YSi on CdS(0001); ML-r²SCAN; interface energy -1.85 J/m²
C20H26AlN4O12S2 [P-1]; ML-r²SCAN+rVV10; shear modulus 8.6 GPa
amorphous Ge–Mg–O (26.2 at.% Ge, 10.7 at.% Mg and 63.1 at.% O); ML-r²SCAN (remark: a learned potential made the glass); static dielectric constant 8.3
cubic Cs2TeBr6(100)/zircon-type ZrSiO4(100) heterojunction; ML-r²SCAN+rVV10 with HSE06 band edges; valence offset (film less substrate) 1.95 eV
CaLaMnTaO6 [P21]; ML-r²SCAN+U (remark: without LO-TO splitting); top optical phonon 765 cm-1
Y6CP2 [P21/c]; ML-r²SCAN; phonon-limited resistivity at 300 K 166 μΩ cm
Y2Si2O7 [C2/m], Na_i defect; an ML model of the study of a defect (r²SCAN, against HSE06's band edges) (remark: further charges may be stable); defect's formation energy in mid-gap, under the growth that favours it 0.38 eV
film of Ru(0001) on ZrO2-terminated BaZrO3(001); ML-r²SCAN+rVV10 with HSE06 band edges; electron barrier 1.79 eV